Surrogate-model predictions

[ML-predicted HSE06] 4H-SiC (space group P63mc), Si-Mg pair (Si_{i}–Mg_{Si}) (remark: shallow levels aren't counted): (0/-2) transition level below the conduction band = 0.03 eV
[surrogate HSE06] monoclinic HfO2 (space group P21/c), Lu-Li pair (LuHf–LiHf) (remark: shallow levels aren't counted): (+1/0) donor level below the conduction band = 5.18 eV
[ML-estimated HSE06] zinc-blende ZnSe (space group F-43m), As on Zn's site next to a vacancy of Zn (remark: shallow levels aren't counted): (-1/-2) double acceptor level below the conduction band = 0.1 eV
[ML-predicted HSE06] α-Al2O3, Y-Sn pair (YAl–SnAl) (remark: shallow levels aren't counted): (-2/-3) triple acceptor level below the conduction band = 0.01 eV
[estimated HSE06] zinc-blende GaSb, S-O pair (SSb–OSb) (remark: shallow levels aren't counted): (+2/0) transition level below the conduction band = 0.58 eV
[ML-HSE06] zircon (ZrSiO4), Re-P pair (ReZr–PO) (remark: shallow levels aren't counted): (+4/+3) transition level below the conduction band = 5.03 eV
[ML-predicted HSE06] cubic Sc2O3, K-S pair (K_{i}–S_{O}) (remark: shallow levels aren't counted): (+5/+3) transition level below the conduction band = 4.64 eV
[estimated HSE06] β-Ga2O3, N-C pair (NO–CO) (remark: shallow levels aren't counted): (+5/+4) transition level below the conduction band = 3.53 eV
[ML-predicted HSE06] BN (space group F-43m), Al on B's site next to S on N's site (remark: shallow levels aren't counted): (+1/-1) transition level below the conduction band = 0 eV
[estimated HSE06] ordered Hf0.5Zr0.5O2 (space group Pc), Zn-Mg pair (ZnHf–MgHf), an ordered alloy (remark: shallow levels aren't counted): (-2/-4) transition level below the conduction band = 3.75 eV
[estimated HSE06] zinc-blende InP (space group F-43m), Si-Mo pair (SiIn–MoIn) (remark: shallow levels aren't counted): (+2/+1) double donor level below the conduction band = 0.49 eV
[ML-predicted HSE06] InGaZnO4 (space group P2/m), Zn-Ca pair (ZnGa–CaZn), an ordered alloy (remark: shallow levels aren't counted): (0/-1) acceptor level below the conduction band = 2.29 eV
[surrogate HSE06] 2H-MoS2 (space group P63/mmc), Ta-Si pair (TaMo–SiS) (remark: shallow levels aren't counted): (-1/-2) double acceptor level below the conduction band = 0.18 eV
[ML-predicted HSE06] low quartz (SiO2), H-Cu pair (H_{i}–Cu_{i}) (remark: shallow levels aren't counted): (+3/+2) triple donor level below the conduction band = 7.11 eV
[estimated HSE06] sinoite (Si2N2O), Zn-Ga pair (ZnSi–GaSi) (remark: shallow levels aren't counted): (+1/0) donor level below the conduction band = 6.45 eV
[ML-HSE06] baddeleyite (ZrO2), Nb-Nb pair (NbZr–NbZr) (remark: shallow levels aren't counted): (+2/+1) double donor level below the conduction band = 1.61 eV
[surrogate HSE06] rutile SnO2, vacancy-Mg pair (VO–MgSn) (remark: shallow levels aren't counted): (+2/+1) double donor level below the conduction band = 2.53 eV
[estimated HSE06] hexagonal GaN, Nb-Ca pair (NbGa–CaGa) (remark: shallow levels aren't counted): (+1/0) donor level below the conduction band = 0.59 eV
[surrogate HSE06] hexagonal GeO2, S-P pair (SO–PGe) (remark: shallow levels aren't counted): (+3/+1) transition level below the conduction band = 4.74 eV
[ML-predicted HSE06] diamond cubic Si (space group Fd-3m), Si-P pair (Si_{i}–P_{Si}) (remark: shallow levels aren't counted): (+3/+1) transition level below the conduction band = 1.11 eV
[ML-predicted HSE06] ceria (CeO2) (space group Fm-3m), Ag on Ce's site next to In on Ce's site (remark: shallow levels aren't counted): (-3/-4) transition level below the conduction band = 1.79 eV
[ML-HSE06] cubic Y2O3 (space group Ia-3), C on O's site next to Zn on Y's site (remark: shallow levels aren't counted): (+5/+3) transition level below the conduction band = 3.42 eV
[ML-estimated HSE06] 2H-WS2, La-Cd pair (LaW–CdW) (remark: shallow levels aren't counted): (-1/-2) double acceptor level below the conduction band = 0.64 eV
[ML-predicted HSE06] MgO (space group Fm-3m), Br on O's site next to a vacancy of O (remark: shallow levels aren't counted): (+3/+2) triple donor level below the conduction band = 4.19 eV
[ML-predicted HSE06] 3C-GaP, S-Br pair (SP–BrP) (remark: shallow levels aren't counted): (+3/+2) triple donor level below the conduction band = 1.05 eV
[ML-predicted HSE06] wurtzite BeO (space group P63mc), H-Sr pair (H_{i}–Sr_{Be}) (remark: shallow levels aren't counted): (+1/-1) transition level below the conduction band = 3.99 eV
[ML-predicted HSE06] diamond-cubic Ge (space group Fd-3m), Pt on Ge's site next to Zn on Ge's site (remark: shallow levels aren't counted): (-1/-2) double acceptor level below the conduction band = 0.2 eV
[ML-estimated HSE06] beta-Si3N4 (space group P63/m), B on Si's site next to P on N's site (remark: shallow levels aren't counted): (+3/+2) triple donor level below the conduction band = 5.65 eV
[ML-HSE06] C (space group Fd-3m), Sb-S pair (SbC–SC) (remark: shallow levels aren't counted): (+2/+1) double donor level below the conduction band = 3.67 eV
[ML-HSE06] zinc-blende GaAs (space group F-43m), Ag on Ga's site next to S on As's site (remark: shallow levels aren't counted): (0/-1) acceptor level below the conduction band = 1.05 eV